Surrogate-model predictions.

Task: estimate the ML-r²SCAN with HSE06 band edges result for a Nd$_\text{Sr}$ center in SrLi$_{4}$P$_{2}$ in R$\bar{3}$m (in the growth that favours it most) (remark: further charges may be stable).
Answer: E$_{f}$(q = 0, E$_{F}$ = E$_{VBM}$) 0.5 eV

Q: What does ML-r²SCAN+rVV10 give for C7H6Tl6O6 in P-1?
A: The ρ is 6.2 g/cm^3.